Estimates, from a fitted model

# ML-estimated lattice constant c [ångströms]; ML-estimated Debye temperature [K]; ML-estimated compression modulus [GPa]; ML-estimated thermal conductivity [W/(m K)]; ML-estimated highest phonon frequency [cm⁻¹]
K₂NaSnF₅ [P4/mbm] = 7.9, 270, 29, 1.07, 450
ZnCaGe [P6₃mc] = 7.4, 340, 57, 3.16, 240
MgBO3 [R-3c] = 15.0, 840, 150, 16.8, 1300
NaCrSi2Se6 [I41/acd] = 21.6, 220, 32, 1.12, 520
Sr₀.₉₂Eu₀.₀₈Fe₂As₂ [I4/mmm] = 13.3, 260, 62, 2.52, 270
LuH₄N₂ [I4₁/amd] = 8.6, 370, 51, 3.56, 3400
Ba2Fe3As2O2 [I4/mmm] = 15.8, 290, 76, 2.64, 440
Si0.05C0.95O2 [P43212] = 10.1, 350, 13, 4.07, 1900
Cu₀.₄Ni₁.₆ScSbO₆ [R3] = 15.0, 540, 180, 4.81, 740
Y2CoPtBi2 [I-42d] = 7.2, 230, 100, 1.44, 200
WTi2O6 [P42/mnm] = 7.1, 600, 230, 4.66, 790
K₃Cr₂Cl₉ [P6₃/mmc] = 13.1, 220, 17, 1.01, 360
MgZn₂S₃ [P-3m1] = 8.1, 340, 66, 3.53, 380
Tb₂₆Re₉Ru₈ [P4/mbm] = 7.6, 190, 90, 2.90, 210
Ca4RuO6 [R-3c] = 10.7, 450, 130, 3.04, 640
Cu₈.₈₁₆₁Pt₀.₁₇₉₉Pd₁.₀₄Sn₂.₉₆₄ [P6₃/m] = 6.0, 280, 120, 46.6, 230